Approximate values from a learned model for materials that may not exist (not calculations):

With ML-DFT-r2SCAN, we obtain for Sn3O2F in Immm an ε2^inter(1.25 eV) of 7.0. With ML-r2SCAN+rVV10 with HSE06 band edges, we obtain for Cl on the Se site in KYSe2 in R-3m, #166 (in the growth that favours it most) (remark: further charges may be stable) an E_f(q = +1, EF = E_VBM) of -1.82 eV.